Surrogate-model predictions for real and hypothetical materials:

ML-r2SCAN run on amorphous SiO2/HfO2 gate stack with 75% Sc–25% La oxide dipole layer (remark: a learned potential made the glass; this method failed a lab check; the HfO2 is largely crystalline) finished: shift in threshold voltage = -0.282 V
ML-r2SCAN run on amorphous SiO2/HfO2 gate stack with 50% Ho–50% Sn oxide dipole layer (remark: a learned potential made the glass; this method failed a lab check; the HfO2 is largely crystalline) finished: shift in threshold voltage = -0.182 V
ML-r2SCAN run on amorphous SiO2/HfO2 gate stack with 75% Na–25% Tl oxide dipole layer (remark: a learned potential made the glass; this method failed a lab check; the HfO2 is largely crystalline) finished: shift in threshold voltage = -1.525 V
ML-r2SCAN run on amorphous SiO2/HfO2 with a mixed-oxide dipole layer (50% Ce, 50% Ca, 10.9×10¹⁴ cations/cm²) (remark: a learned potential made the glass; this method failed a lab check; the HfO2 is largely crystalline) finished: shift in threshold voltage = -0.633 V
ML-r2SCAN run on amorphous SiO2/HfO2 with an oxide layer of 75% Gd and 25% Sm (remark: a learned potential made the glass; this method failed a lab check; the HfO2 is largely crystalline) finished: shift in threshold voltage = -0.461 V
ML-r2SCAN run on amorphous SiO2/HfO2 with a mixed-oxide dipole layer (50% Ba, 50% Gd, 10.9×10¹⁴ cations/cm²) (remark: a learned potential made the glass; this method failed a lab check; the HfO2 is largely crystalline) finished: shift in threshold voltage = -0.970 V
ML-r2SCAN run on amorphous SiO2/HfO2 gate stack with 75% Eu–25% Mg oxide dipole layer (remark: a learned potential made the glass; this method failed a lab check; the HfO2 is largely crystalline) finished: shift in threshold voltage = -0.402 V
ML-r2SCAN run on amorphous SiO2/HfO2 gate stack with 50% Ac–50% Ga oxide dipole layer (remark: a learned potential made the glass; this method failed a lab check; the HfO2 is largely crystalline) finished: shift in threshold voltage = -0.366 V
ML-r2SCAN run on amorphous SiO2/HfO2 gate stack with 75% P–25% Po oxide dipole layer (remark: a learned potential made the glass; this method failed a lab check; the HfO2 is largely crystalline) finished: shift in threshold voltage = -1.000 V
ML-r2SCAN run on amorphous SiO2/HfO2 with an oxide layer of 75% P and 25% Al (remark: a learned potential made the glass; this method failed a lab check; the HfO2 is largely crystalline) finished: shift in threshold voltage = -0.281 V
ML-r2SCAN run on amorphous SiO2/HfO2 with an oxide layer of 75% Nd and 25% Pm (remark: a learned potential made the glass; this method failed a lab check; the HfO2 is largely crystalline) finished: shift in threshold voltage = -0.575 V
ML-r2SCAN run on amorphous SiO2/HfO2 gate stack with 50% Na–50% Y oxide dipole layer (remark: a learned potential made the glass; this method failed a lab check; the HfO2 is largely crystalline) finished: shift in threshold voltage = -1.096 V
ML-r2SCAN run on amorphous SiO2/HfO2 with an oxide layer of 75% Ac and 25% Sc (remark: a learned potential made the glass; this method failed a lab check; the HfO2 is largely crystalline) finished: shift in threshold voltage = -0.518 V
ML-r2SCAN run on amorphous SiO2/HfO2 gate stack with 75% La–25% Ti oxide dipole layer (remark: a learned potential made the glass; this method failed a lab check; the HfO2 is largely crystalline) finished: shift in threshold voltage = -0.496 V
ML-r2SCAN run on amorphous SiO2/HfO2 gate stack with 75% Ta–25% Ce oxide dipole layer (remark: a learned potential made the glass; this method failed a lab check; the HfO2 is largely crystalline) finished: shift in threshold voltage = -0.384 V
ML-r2SCAN run on amorphous SiO2/HfO2 with an oxide layer of 50% Cs and 50% Y (remark: a learned potential made the glass; this method failed a lab check; the HfO2 is largely crystalline) finished: shift in threshold voltage = -1.211 V
ML-r2SCAN run on amorphous SiO2/HfO2 gate stack with 75% P–25% Sc oxide dipole layer (remark: a learned potential made the glass; this method failed a lab check; the HfO2 is largely crystalline) finished: shift in threshold voltage = -0.395 V
ML-r2SCAN run on amorphous SiO2/HfO2 gate stack with 50% C–50% Ra oxide dipole layer (remark: a learned potential made the glass; this method failed a lab check; the HfO2 is largely crystalline) finished: shift in threshold voltage = -1.096 V
ML-r2SCAN run on amorphous SiO2/HfO2 gate stack with 50% Lu–50% La oxide dipole layer (remark: a learned potential made the glass; this method failed a lab check; the HfO2 is largely crystalline) finished: shift in threshold voltage = -0.449 V
ML-r2SCAN run on amorphous SiO2/HfO2 gate stack with 75% Sm–25% Mg oxide dipole layer (remark: a learned potential made the glass; this method failed a lab check; the HfO2 is largely crystalline) finished: shift in threshold voltage = -0.477 V
ML-r2SCAN run on amorphous SiO2/HfO2 gate stack with 75% P–25% Lu oxide dipole layer (remark: a learned potential made the glass; this method failed a lab check; the HfO2 is largely crystalline) finished: shift in threshold voltage = -0.378 V
ML-r2SCAN run on amorphous SiO2/HfO2 gate stack with 75% Mo–25% Ba oxide dipole layer (remark: a learned potential made the glass; this method failed a lab check; the HfO2 is largely crystalline) finished: shift in threshold voltage = -0.675 V
ML-r2SCAN run on amorphous SiO2/HfO2 with an oxide layer of 50% Ga and 50% V (remark: a learned potential made the glass; this method failed a lab check; the HfO2 is largely crystalline) finished: shift in threshold voltage = -0.018 V
ML-r2SCAN run on amorphous SiO2/HfO2 gate stack with 75% La–25% Te oxide dipole layer (remark: a learned potential made the glass; this method failed a lab check; the HfO2 is largely crystalline) finished: shift in threshold voltage = -0.617 V